- MnC4H4O4·4H2O in P-1: ML-r²SCAN+U hole effective mass 14.5 m₀
- Al0.1875Ga0.8125As0.8125P0.1875/Al0.9375Ga0.0625As0.9375Sb0.0625 on GaAs(001): ML-HSE06+SOC (remark: this method failed a lab check) valence band offset (Al0.1875Ga0.8125As0.8125P0.1875 relative to Al0.9375Ga0.0625As0.9375Sb0.0625) 0.21 eV
- GaCrSc2 in Pnma: ML-PBEsol predicted electronic band gap 0.00 eV
- Hf3MgC4 in Pm-3m: ML-r2SCAN predicted electronic band gap 0.00 eV
- ordered Sr0.8Ca0.2O in I4/m, Cl substitutional on O (Cl_O), in the growth limit that most favours this defect: ML-r²SCAN with HSE06 band edges (remark: further charges may be stable) defect formation energy E^f for a mid-gap Fermi level -0.16 eV
- In3Sc3Cs2F20 in C2/c: ML-r2SCAN E_form -3.50 eV per atom
- ML WSe2 supported on Au(100): ML-r²SCAN+rVV10 ideal work of separation (unrelaxed) 0.70 J/m²
- SnMnTi5Se2O3 in Pmm2: ML-r2SCAN bare plasma frequency ωpl 2.37 eV
- Ca56Ba44 glass: ML-r2SCAN (remark: a learned potential made the glass) ΔEf -0.01 eV per atom
- RbBa2Nb3O10 in P4/mmm, at 300 K: ML-r2SCAN κ_lat without phonon-isotope scattering 2.98 W/(m·K)
- SnZn5Ca4P8 in P-1, (110) facet: ML-r²SCAN+rVV10 valence band maximum below the vacuum level 4.00 eV
- Ni2Ge contact on Si(100), with segregated Zn: ML-r2SCAN energy per unit interface area 0.50 J/m²